Estimates, from a fitted model

For each compound: ML-estimated fundamental band gap [eV]; ML-estimated Debye temperature θ_D [K]; ML-estimated thermal conductivity k [W/(cm K)]
Cs0.95Tl0.9Pb0.05Cl3: 2.40 133 0.00443
Ge0.28Te0.2Pb0.8Se0.72: 0.46 164 0.00467
KYCdSe3: 2.55 195 0.0128
AgGa0.8Al0.2S2: 2.81 257 0.0076
Na2NbF7: 5.70 304 0.0156
Fe0.76Cd0.19O: 1.47 417 0.0432
Cu0.52Ag0.48AlS2: 3.32 326 0.0134
Ag2S0.8Se0.2O4: 3.43 197 0.0087
barium thioaluminate: 5.01 291 0.0195
AlLiBa2SiTe6: 1.80 165 0.0063
Y2CBr1.8I0.2: 0.94 236 0.0228
Na3Cd0.105Pd0.07N: 1.11 301 0.0249
In2Sr3P4O16: 4.35 423 0.0188
Ga2BaTe4: 1.41 167 0.0108
BaAgAuGeSe0.8S3.2: 2.00 182 0.00465
Na3InV1.6I0.4O8: 3.26 373 0.0177